* In0.3125Ga0.6875As/In0.9375Ga0.0625As0.5P0.5 on InP(001): ML-HSE06 + spin-orbit coupling (remark: this method failed a lab check) hole barrier from the first layer into the second 0.21 eV
* Sn2GeO3 (P2_12_12_1): ML-r2SCAN, averaged at 300 K, over all directions mean hole mass 0.67 mₑ
* Zn0.625Mg0.375O/In0.125Al0.5625Ga0.3125P heterojunction, (0001) orientation, at the in-plane lattice constant of GaN: ML-HSE06 + spin-orbit coupling (remark: this method failed a lab check) electron barrier from the first layer into the second -0.04 eV
* glassy Ge37S26Si37: ML-r2SCAN+rVV10 (remark: a learned potential made the glass) Young's modulus 70 GPa
* Ti3Sn3Os2O16 (Pmm2): ML-r2SCAN+rVV10 energy of formation -2.23 eV/atom
* TiCu4Po4 (P4/nbm): ML-r²SCAN estimated band gap 0.51 eV
* BaMgO2 (P4/nmm): ML-r²SCAN estimated band gap 3.22 eV
* NbVNiPdSeO9 (P-1): ML-r2SCAN+rVV10 hole mass 5.5 m_e
* Si (001) covered by ErH2, with segregated In: ML-r2SCAN with HSE06 band edges (remark: this method failed a lab check; 4f levels left out) electron barrier 0.19 eV
* In0.5Ga0.5As0.9375Sb0.0625/AlSb0.4375As0.5625 heterojunction, (001) orientation, at the in-plane lattice constant of InAs: ML-HSE06 + spin-orbit coupling (remark: this method failed a lab check) hole barrier from the first layer into the second 0.21 eV
* Ru (10-11)/monolayer GeS: ML-r2SCAN+rVV10 unrelaxed work of separation 3.54 J/m²
* DyAmTaNbO8 (I41/a): ML-r²SCAN mean electron mass 19.9 m_e